Estimated by a model fitted to DFT

formula, space group, system, theory, result
wurtzite ZnO, "P63mc, #186", selenium dopant on an oxygen site adjacent to an interstitial fluorine atom, surrogate HSE06, binding energy (positive if they attract) (Se_O(+1) + F_i(+1) → Se_O–F_i(+2)) 1.66 eV
BN, F-43m, F on N's site next to Sr on B's site, ML-predicted HSE06, binding energy (positive if they attract) (F_N(+2) + Sr_B(-1) → F_N–Sr_B(+1)) 3.95 eV
anatase TiO2, -, arsenic dopant on an oxygen site adjacent to an interstitial chlorine atom, ML-HSE06, binding energy (positive if they attract) (Fermi level at the host's own trapped hole's level) -0.3 eV
baddeleyite-type HfO2, -, calcium dopant on a hafnium site adjacent to a sodium dopant on a hafnium site, ML-estimated HSE06, binding energy (positive if they attract) (Ca_Hf(-2) + Na_Hf(-3) → Ca_Hf–Na_Hf(-5)) -1.16 eV
hexagonal La2O3, -, scandium dopant on a lanthanum site adjacent to an interstitial fluorine atom, ML-HSE06, binding energy (positive if they attract) (between neutral defects) 0.35 eV
wurtzite GaN, -, sodium dopant on a gallium site adjacent to a titanium dopant on a gallium site, surrogate HSE06, binding energy (positive if they attract) (Na_Ga(-2) + Ti_Ga(+1) → Na_Ga–Ti_Ga(-1)) 1.24 eV
tetragonal SrTiO3, I4/mcm, Mg on Ti's site next to Sn on Sr's site, estimated HSE06, binding energy (positive if they attract) (Fermi level at the host's own trapped hole's level) 0.38 eV
4H-SiC, P63mc, Ag on C's site next to Si on C's site, surrogate HSE06, binding energy (positive if they attract) (Ag_C(-1) + Si_C(0) → Ag_C–Si_C(-1)) 0.63 eV
bixbyite In2O3, "Ia-3, #206", boron dopant on an indium site adjacent to a hafnium dopant on an indium site, ML-estimated HSE06, binding energy (positive if they attract) (B_In(+1) + Hf_In(+1) → B_In–Hf_In(+2)) -0.04 eV
m-ZrO2, -, lithium dopant on a zirconium site adjacent to a titanium dopant on a zirconium site, estimated HSE06, binding energy (positive if they attract) (Li_Zr(-3) + Ti_Zr(0) → Li_Zr–Ti_Zr(-3)) 0.38 eV
rutile GeO2, "P42/mnm, #136", antimony dopant on a germanium site adjacent to an interstitial chlorine atom, ML-estimated HSE06, binding energy (positive if they attract) (Sb_Ge(+1) + Cl_i(+1) → Sb_Ge–Cl_i(+2)) -0.41 eV
β-Ga2O3, -, calcium dopant on a gallium site adjacent to a molybdenum dopant on a gallium site, ML-HSE06, binding energy (positive if they attract) (Ca_Ga(-1) + Mo_Ga(+1) → Ca_Ga–Mo_Ga(0)) 0.53 eV
theta-Al2O3, "C2/m, #12", hafnium dopant on an aluminum site adjacent to a zirconium dopant on an aluminum site, ML-estimated HSE06, binding energy (positive if they attract) (Hf_Al(-1) + Zr_Al(-1) → Hf_Al–Zr_Al(-2)) 0.99 eV
diamond cubic Si, "Fd-3m, #227", substitutional silver adjacent to substitutional tin, surrogate HSE06, binding energy (positive if they attract) (Ag_Si(-1) + Sn_Si(0) → Ag_Si–Sn_Si(-1)) 0.31 eV
fluorite CaF2, -, yttrium dopant on a calcium site adjacent to a missing fluorine atom, estimated HSE06, binding energy (positive if they attract) (Y_Ca(+1) + v_F(+1) → Y_Ca–v_F(+2)) -0.63 eV
C, Fd-3m, In on C's site next to interstitial Co, ML-HSE06, binding energy (positive if they attract) (between neutral defects) 4.26 eV